At the ML-DFT-r2SCAN level, hexagonal ZnTa<sub>4</sub>S<sub>8</sub> (11-22) (space group #194) shows an adsorption energy E<sub>ads</sub> of Cl at the r2SCAN level of -1.78 eV.